Machine-learning estimates for real and hypothetical materials (not calculations).

compound	method	spacing [Å]
scandium trialuminide (111) bonded to vanadium carbide (001) (rock salt structure)	ML-r2SCAN+rVV10	1.9
strontium (111) bonded to cadmium fluoride (111) (fluorite structure)	ML-r2SCAN+rVV10	1.4